MgGeAs2 (I-42d), Ga on Ge's site; ML-HSE06 (remark: further charges may be stable); (0/+) donor level above the valence band: 0.01 eV
Ac6Ti2SiO15 (P-3), O vacancy; ML-r2SCAN with HSE06 band edges (remark: further charges may be stable); (0/+) donor level above the valence band: 4.14 eV
CaV2O6 (C2/m), Mo on V's site; ML-DD-RSH-CAM (remark: further charges may be stable); (0/+) donor level above the valence band: 4.01 eV
MgCd4S5 (I-4), Al-on-Mg substitution; ML-HSE06 (remark: further charges may be stable); (0/+) donor level above the valence band: 2.55 eV
SnGa2GeN4 (I-42m), Al on Sn's site; ML-HSE06 (remark: further charges may be stable); (0/+) donor level above the valence band: 0.64 eV
InP (F-43m), O-on-P substitution; ML-DD-RSH-CAM (remark: further charges may be stable); (0/+) donor level above the valence band: 1.13 eV
RbK(OH)2 (P-1), interstitial O; ML-DD-RSH-CAM (remark: further charges may be stable); (0/+) donor level above the valence band: 2.92 eV
Zr3TiO8 (I-42m), Ti self-interstitial; ML-r2SCAN with HSE06 band edges (remark: further charges may be stable); (0/+) donor level above the valence band: 4.20 eV
Sb6Ti3SeO18 (P1), Cl on O's site; ML-r2SCAN with HSE06 band edges (remark: further charges may be stable); (0/+) donor level above the valence band: 2.43 eV
SrY2O4 (Cmcm), Br on O's site; ML-r2SCAN with HSE06 band edges (remark: further charges may be stable); (0/+) donor level above the valence band: 4.62 eV
Pb3Te2O9 (P6_3/mmc), Br-on-Te substitution; ML-DD-RSH-CAM (remark: further charges may be stable); (0/+) donor level above the valence band: 1.86 eV
AgZnGaTe3 (Cm), Si-on-Ga substitution; ML-HSE06 (remark: further charges may be stable); (0/+) donor level above the valence band: 0.89 eV
Sr2CaMoO6 (P21/c), La on Ca's site; ML-r2SCAN with HSE06 band edges (remark: further charges may be stable); (0/+) donor level above the valence band: 3.30 eV
ZnV2O6 (C2/m), Cl on O's site; ML-HSE06 (remark: further charges may be stable); (0/+) donor level above the valence band: 2.08 eV
Hf7ZrO16 (P-1), Ag-on-Hf substitution; ML-r2SCAN with HSE06 band edges (remark: further charges may be stable); (0/+) donor level above the valence band: 0.75 eV
BaV2TeO8 (P21/c), interstitial H; ML-r2SCAN with HSE06 band edges (remark: further charges may be stable); (0/+) donor level above the valence band: 1.95 eV